Machine-learning estimates, not calculations

The Ga_Mg-S_O complex in MgO [Fm-3m] was studied in surrogate HSE06 (remark: shallow levels aren't counted), where its transition level above valence band (+3/+1) equals 0.04 eV.
Within ML-estimated r2SCAN, Cr on interstitial sites in the +3 charge state in fluorite CaF2 is found to have a hopping barrier for long-range diffusion of 2.46 eV.
Interstitial S atoms with charge +2 in SiGe, ordered as zinc blende (the real alloy is random) was studied in surrogate HSE06, where its energy barrier for diffusion (excluding formation) equals 1.49 eV.
Within surrogate HSE06, the Cu_i-Ni_i pair in diamond cubic Si [Fd-3m] (remark: shallow levels aren't counted) is found to have a +1/0 charge-state transition energy above the VBM of 0.97 eV.
Interstitial vanadium diffusion in zinc-blende BAs (charge state 0) was studied in surrogate HSE06, where its migration barrier equals 2.61 eV.
The Al_Ga-F_i complex in In0.5Ga0.5As, with In and Ga in alternate (001) planes (the real alloy is mostly random) was studied in estimated HSE06 (remark: shallow levels aren't counted), where its (+1/-1) level measured from the valence band maximum equals 0.12 eV.
Ge on Zn's site next to Sc on Zn's site in zinc-blende ZnSe [F-43m] was studied in ML-HSE06 (remark: shallow levels aren't counted), where its transition level for +3/+1 relative to the VBM equals 1.04 eV.
Magnesium on the silicon site paired with a Na_Si substitution in low quartz (SiO2) was studied in ML-HSE06, where its neutral binding energy equals 4.11 eV.
Interstitial Co beside a vacancy on the Hf site in monoclinic HfO2 was studied in surrogate HSE06 (remark: shallow levels aren't counted), where its ε(+2/+1) above the valence band maximum equals 0.99 eV.
Bi replacing a C atom paired with an extra, interstitial Li atom in diamond was studied in ML-estimated HSE06, where its binding energy (positive if they attract) (Bi_C(+1) + Li_i(+1) → Bi_C–Li_i(+2)) equals -0.31 eV.
N on the O sublattice next to an interstitial O atom in baddeleyite (ZrO2) was studied in surrogate HSE06 (remark: shallow levels aren't counted), where its ε(+6/+5) referenced to the valence band edge equals 0.03 eV.
Zr substituting for Si next to a Li_i interstitial in sinoite (Si2N2O) was studied in ML-predicted HSE06, where its equilibrium binding energy at the conduction band's bottom equals -0.07 eV.